{"formula": "monoclinic YMo₂SbO₉", "sg": "C2/c", "case": "C at the O position", "xc": "ML-HSE06", "remark": "further charges may be stable", "(−/0) acceptor level above the valence band [eV]": 2.77}
{"formula": "orthorhombic MgSn₂O₅", "sg": "Cmcm", "case": "Co at the Sn position", "xc": "ML-r2SCAN with HSE06 band edges", "remark": "further charges may be stable", "(−/0) acceptor level above the valence band [eV]": 2.19}
{"formula": "BiMg2O2(AsO4)", "sg": "Cmcm", "case": "O vacancy", "xc": "ML-r2SCAN with HSE06 band edges", "remark": "further charges may be stable", "(−/0) acceptor level above the valence band [eV]": 4.41}
{"formula": "cubic Sr₂AsF", "sg": "Fd-3m", "case": "S at the F position", "xc": "ML-HSE06", "remark": "further charges may be stable", "(−/0) acceptor level above the valence band [eV]": 0.40}
{"formula": "monoclinic Tl₃Cu₃Ta₂S₈", "sg": "C2", "case": "Ta vacancy", "xc": "ML-r2SCAN with HSE06 band edges", "remark": "further charges may be stable", "(−/0) acceptor level above the valence band [eV]": 0.95}
{"formula": "tetragonal Cu₂ZnSiS₄", "sg": "I-42m", "case": "Cr at the Zn position", "xc": "ML-r2SCAN with HSE06 band edges", "remark": "further charges may be stable", "(−/0) acceptor level above the valence band [eV]": 1.91}
{"formula": "tetragonal TiGeO₄", "sg": "I4₁/a", "case": "N at the O position", "xc": "ML-DD-RSH-CAM", "remark": "further charges may be stable", "(−/0) acceptor level above the valence band [eV]": 2.77}
{"formula": "Be8SiC5", "sg": "I-4m2", "case": "Ga on C's site", "xc": "ML-HSE06", "remark": "further charges may be stable", "(−/0) acceptor level above the valence band [eV]": 1.12}
{"formula": "CaGa2As2", "sg": "R-3m", "case": "Zn on As's site", "xc": "ML-r2SCAN with HSE06 band edges", "remark": "further charges may be stable", "(−/0) acceptor level above the valence band [eV]": 0.00}
{"formula": "trigonal W₃Se₂S₄", "sg": "P-3m1", "case": "W interstitial", "xc": "ML-r2SCAN with HSE06 band edges", "remark": "further charges may be stable", "(−/0) acceptor level above the valence band [eV]": 1.33}
{"formula": "trigonal BaMg₅Bi₄", "sg": "P-3m1", "case": "Al at the Mg position", "xc": "ML-r2SCAN+rVV10 with HSE06 band edges", "remark": "further charges may be stable", "(−/0) acceptor level above the valence band [eV]": 0.61}
{"formula": "P4N4F8", "sg": "P21/c", "case": "O on P's site", "xc": "ML-r2SCAN with HSE06 band edges", "remark": "further charges may be stable", "(−/0) acceptor level above the valence band [eV]": 3.42}
{"formula": "Sr3MgPtO6", "sg": "R-3c", "case": "Al on O's site", "xc": "ML-HSE06", "remark": "further charges may be stable", "(−/0) acceptor level above the valence band [eV]": 2.64}
{"formula": "monoclinic BaAlF₅", "sg": "P2₁/c", "case": "La at the Ba position", "xc": "ML-r2SCAN with HSE06 band edges", "remark": "further charges may be stable", "(−/0) acceptor level above the valence band [eV]": 9.02}
{"formula": "orthorhombic Mg₂GeO₄", "sg": "Cmc2₁", "case": "N at the O position", "xc": "ML-r2SCAN with HSE06 band edges", "remark": "further charges may be stable", "(−/0) acceptor level above the valence band [eV]": 2.48}
{"formula": "tetragonal BaCuAsS₄", "sg": "I-4", "case": "Ni at the Cu position", "xc": "ML-r2SCAN with HSE06 band edges", "remark": "further charges may be stable", "(−/0) acceptor level above the valence band [eV]": 1.84}
{"formula": "monoclinic BSe₂", "sg": "P2₁/c", "case": "N at the Se position", "xc": "ML-HSE06", "remark": "further charges may be stable", "(−/0) acceptor level above the valence band [eV]": 0.73}
{"formula": "orthorhombic Na₂GeO₃", "sg": "Cmc2₁", "case": "Cl at the O position", "xc": "ML-r2SCAN with HSE06 band edges", "remark": "further charges may be stable", "(−/0) acceptor level above the valence band [eV]": 3.82}
{"formula": "orthorhombic Ce₃Sn₇O₂₀", "sg": "Cmmm", "case": "Sn vacancy", "xc": "ML-HSE06", "remark": "further charges may be stable", "(−/0) acceptor level above the valence band [eV]": 1.60}
{"formula": "tetragonal Zr₃GeO₈", "sg": "I-42m", "case": "vanadium at the Zr position", "xc": "ML-HSE06", "remark": "further charges may be stable", "(−/0) acceptor level above the valence band [eV]": 2.73}
{"formula": "rhombohedral SnS₂", "sg": "R-3m", "case": "In at the Sn position", "xc": "ML-HSE06", "remark": "further charges may be stable", "(−/0) acceptor level above the valence band [eV]": 0.59}
{"formula": "rhombohedral Y₂(CN₂)₃", "sg": "R-3c", "case": "Mn at the Y position", "xc": "ML-HSE06", "remark": "further charges may be stable", "(−/0) acceptor level above the valence band [eV]": 1.51}
{"formula": "orthorhombic Cd₄Ga₈SeS₁₂O₃", "sg": "P2₁2₁2₁", "case": "Cr at the Se position", "xc": "ML-r2SCAN+rVV10 with HSE06 band edges", "remark": "further charges may be stable", "(−/0) acceptor level above the valence band [eV]": 2.10}
{"formula": "orthorhombic Mg₂BiVO₆", "sg": "Cmc2₁", "case": "Bi antisite on the Mg site", "xc": "ML-r2SCAN with HSE06 band edges", "remark": "further charges may be stable", "(−/0) acceptor level above the valence band [eV]": 4.08}
{"formula": "Li3Sr2US6", "sg": "C2/m", "case": "U on S's site", "xc": "ML-r2SCAN+rVV10 with HSE06 band edges", "remark": "further charges may be stable", "(−/0) acceptor level above the valence band [eV]": 2.42}
{"formula": "NaLiB2C2", "sg": "P-6m2", "case": "B vacancy", "xc": "ML-r2SCAN with HSE06 band edges", "remark": "further charges may be stable", "(−/0) acceptor level above the valence band [eV]": 0.91}
{"formula": "RbPt2S3", "sg": "R-3m", "case": "Cl on S's site", "xc": "ML-r2SCAN with HSE06 band edges", "remark": "further charges may be stable", "(−/0) acceptor level above the valence band [eV]": 1.85}
{"formula": "rhombohedral CsSb₅S₈", "sg": "R3", "case": "Cs interstitial", "xc": "ML-r2SCAN with HSE06 band edges", "remark": "further charges may be stable", "(−/0) acceptor level above the valence band [eV]": 1.66}
{"formula": "monoclinic Ba₃Ge₂P₄", "sg": "P2₁/c", "case": "O at the P position", "xc": "ML-r2SCAN+rVV10 with HSE06 band edges", "remark": "further charges may be stable", "(−/0) acceptor level above the valence band [eV]": 1.09}
{"formula": "rhombohedral ZnGeSe₃", "sg": "R-3", "case": "Ge antisite on the Zn site", "xc": "ML-r2SCAN with HSE06 band edges", "remark": "further charges may be stable", "(−/0) acceptor level above the valence band [eV]": 1.30}
{"formula": "cubic Ag₃Sn₂Si₃P₆", "sg": "I-43m", "case": "O at the P position", "xc": "ML-r2SCAN with HSE06 band edges", "remark": "further charges may be stable", "(−/0) acceptor level above the valence band [eV]": 0.13}
{"formula": "orthorhombic Mg₅Ga₆O₁₄", "sg": "Cmc2₁", "case": "N at the O position", "xc": "ML-HSE06", "remark": "further charges may be stable", "(−/0) acceptor level above the valence band [eV]": 2.31}